Machine-learning estimates, not calculations

1. Al2O3 [R-3c, no. 167], Cr hopping between interstitial positions, corundum, q = 0: surrogate HSE06 hybrid DFT migration barrier 3.15 eV
2. GeO2 [P3121, no. 152], Mo hopping between interstitial positions, α-quartz, q = +2: ML-r2SCAN meta-GGA migration barrier 1.14 eV
3. Si [Fd-3m], Zr migration by the interstitial mechanism, diamond-cubic, charge 0: ML-estimated HSE06 hybrid DFT migration barrier 2.21 eV
4. ZrO2 [P42/nmc, no. 137], vanadium hopping between interstitial positions, tetragonal, q = +2: estimated r2SCAN meta-GGA migration barrier 2.38 eV
5. SiC [P63mc, no. 186], Co hopping between interstitial positions, 4H, q = +1: ML-predicted HSE06 hybrid DFT migration barrier 2.25 eV